Machine-learning estimates, not calculations

estimated r2SCAN+rVV10 run on Si-terminated Ti3SiC2(0001) covered by Ir(001) (remark: this method has passed no lab check, and failed one on pairs that react) finished: interfacial work of separation = 6.05 J m-2
estimated r2SCAN+rVV10 run on La2O3(0001) covered by Ca(111) (remark: this method failed a lab check: a work of adhesion's change between two substrates) finished: interfacial work of separation = 1.14 J m-2
estimated r2SCAN+rVV10 run on PrOCl(001) with a Cr(100) overlayer (remark: this method failed a lab check: work of separation) finished: interfacial work of separation = 0.53 J m-2
estimated r2SCAN+rVV10 run on Pnma TiB(001) on Pm-3m Ti3AlC(100) finished: interfacial work of separation = 6.08 J m-2